Throughout this document, values are a machine-learned model's estimates of what the named functional would produce, not calculations or measurements. Some random noise has been added.

In surrogate HSE06, the complex binding energy for neutral defects (positive = bound) associated with the (Cl_i–Zr_i) defect complex in zinc telluride (F-43m) is 2.1 eV.
When Au on Cd's site next to interstitial Cu in zinc-blende CdTe (F-43m) is treated with surrogate HSE06, the complex binding energy for neutral pair from neutral constituents (positive means attraction) is 2.1 eV.
The binding energy (positive if they attract) (between neutral defects) for the Na–Pd complex (Na_Si–Pdᵢ) in β-Si₃N₄ (P6₃/m, #176), according to surrogate HSE06, is about 5.4 eV.
Next is ML MoS2 containing chlorine occupying one S site and the Ba_Mo substitutional defect as nearest neighbours, where surrogate HSE06 puts the pair stabilization energy (energy saved by combining two neutral defects into a neutral complex) at 2.4 eV.
The value we adopt for the surrogate HSE06 pairing energy (neutral pair from neutral constituents, > 0 is attractive) of Ge(Si)–Sb(C) in zinc-blende SiC is 0.23 eV.
The surrogate HSE06 functional places the Eb (neutral pair from neutral constituents, positive means attraction) for the Pd(Hf)–Se(O) pair in hafnium zirconate (HfZrO4) (Pc, #7, an ordered alloy) at about 2.2 eV.
The Eb for neutral defects (positive = bound) obtained with surrogate HSE06 for the complex formed by a molybdenum interstitial defect and a selenium-for-phosphorus substitution (Mo_i–Se_P) in InP is about -0.3 eV.
With surrogate HSE06, the binding energy (positive if they attract) (between neutral defects) for a defect pair of a Fe-for-In substitution and an In monovacancy in bixbyite indium(III) oxide (Ia3̄) is about 1.8 eV.
For an As-for-O substitution next to a Fe-for-Sn substitution in α-tin(II) oxide (P4/nmm, no. 129), we find the surrogate HSE06 pair binding energy for neutral defects (isolated defects minus complex) to be about 0.98 eV.
Method: surrogate HSE06; property: pair dissociation energy (energy needed to split the neutral pair into isolated neutral defects); structure: one manganese atom adsorbed on the sheet directly beside the barium-on-Mo substitution in ML MoS2; value: 2.6 eV.
Method: surrogate HSE06; property: binding energy (positive if they attract) (between neutral defects); structure: a copper monovacancy adjacent to copper-site beryllium in cuprite cuprous oxide; value: about 2.3 eV.
